According to ML-DFT (PBEsol), the (201) surface of Sc2MgGe2 in P4/mbm has a WF of 4.07 eV.
According to ML-r2SCAN+rVV10, Sn5H5AuN6O in P21/c has a m<sub>h</sub>* of 1.02 mₑ.